Surrogate-model predictions.

* Sc6TaPN5 in P-3: ML-r2SCAN resistivity times mean free path 27.4 ×10⁻¹⁶ Ω m²
* Zn8Co2Sb8Pd35 in I-42m: ML-r2SCAN resistivity times mean free path 25.7 ×10⁻¹⁶ Ω m²
* Mg8Sn2Bi in C2/m: ML-r2SCAN resistivity times mean free path 18.3 ×10⁻¹⁶ Ω m²
* YCuOsSi2 in P4/mmm: ML-r2SCAN resistivity times mean free path 15.8 ×10⁻¹⁶ Ω m²
* Sc2IrCuIn4 in Amm2: ML-r2SCAN resistivity times mean free path 21.0 ×10⁻¹⁶ Ω m²
* Ti5Pb3 in P63/mcm: ML-r2SCAN resistivity times mean free path 31.6 ×10⁻¹⁶ Ω m²
* ZrFeAuAl in Cm: ML-r2SCAN resistivity times mean free path 22.5 ×10⁻¹⁶ Ω m²
* HfIr2Ru in Cmcm: ML-r2SCAN resistivity times mean free path 9.1 ×10⁻¹⁶ Ω m²